We used a machine-learned model to estimate what the named method would give for every value below; these are not calculations or measurements. Some random noise has been added.

System: the Na interstitial at the buried interface of ScPt-covered SiGe(001) (remark: an idealized interface); functional: ML-r2SCAN; interfacial segregation energy (energy at the preferred interface site, taking the semiconductor interior as zero): about -0.9 eV.
The table lists the ML-r2SCAN segregation energy (best interface site versus semiconductor bulk, negative values favour pile-up) for interstitial Au at the interface of ScSb (relaxed from COD 1527139) on Ge(001) (remark: an idealized interface) as -2.3 eV.
If ML-r2SCAN is used for one B atom in an interstitial position at the junction of BaGe6 (relaxed from COD 4341768) and Si(110) (remark: an idealized interface), the resulting interface segregation energy (referenced to the dopant inside the semiconductor, negative if the best interface site attracts it) is -1.6 eV.
For substitutional Zn at the buried interface of amorphous Sn0.6Zn0.4O1.6-covered Si(001) (remark: an idealized interface; a learned potential made the glass), the interfacial segregation energy at the ML-r2SCAN level of theory is -1.6 eV.
Q: What is the ML-r2SCAN best-site segregation energy (interface minus semiconductor interior) for a single S interstitial at the interface that SiGe(001) forms with CaGe (remark: an idealized interface)? A: about -3.5 eV.
System: the vanadium interstitial where PdTe (relaxed from COD 1538227) meets Si(111) (remark: an idealized interface); functional: ML-r2SCAN; segregation energy (final minus initial energy as the dopant leaves the semiconductor interior for the best interface site): -1.4 eV.
ML-r2SCAN dopant segregation energy (best interface site relative to the semiconductor interior, negative if the interface is preferred) for the Pt_i defect at the interface of Si(111) with an overlayer of Zr5Si3 (Mn5Si3 type) (remark: an idealized interface): -1.9 eV.
The interfacial segregation energy (energy at the preferred interface site, taking the semiconductor interior as zero) for Sb on the Si sublattice in the interfacial region of Cr (bcc)/SiGe(110) (remark: an idealized interface), according to ML-r2SCAN, is -0.5 eV.
The short answer is that the ML-r2SCAN interface segregation energy (lowest-energy interface site minus semiconductor bulk site) for substitutional Ge where amorphous SiO2 meets Si(001) (remark: an idealized interface; a learned potential made the glass) is -0.50 eV.
Note that the ML-r2SCAN best-site segregation energy for the TiAl3 (D022)/Si(001) interface with the N-on-Si substitution (remark: an idealized interface) is -2.89 eV.
The predicted segregation energy per dopant atom for the O_i defect at the Ge(001) face beneath a layer of ZrGa2 (relaxed from COD 1522709) (remark: an idealized interface), using ML-r2SCAN, is -2.1 eV.
